# Neural-network predictions for known or invented materials (not simulated directly)

Formula; Symmetry; Theory; Result
Sr₃Cu₆AsRhS₇; I4̄; ML-r²SCANh; optical dielectric constant 8.4
Zr₃Ti₃V₂Ge₆W₄; P4mm; ML-r2SCAN; estimated energy band gap 0.00 eV